Calculated results with some random noise added

Calculations on interstitial Li diffusion in GeO2 in P3121 (α-quartz, charge +1) with approximate r2SCAN yield a migration barrier (along [0 0 1]) of 0.3 eV.
With approximate r2SCAN, we obtain for substitutional C on the O sublattice diffusing with a O vacancy with charge 0 in bixbyite Y2O3 a migration energy (in all three dimensions) of 2.48 eV.